Sr$_6$Al$_3$Ga$_3$N$_{10}$ in P$\bar{1}$ was studied in ML-G0W0 with spin-orbit coupling, where its estimated VBM–CBM gap equals 3.50 eV.
Within ML-r2SCAN+rVV10, ScCdTePtO$_8$ in P$\bar{3}$1c is found to have a shear elastic modulus of 53 GPa.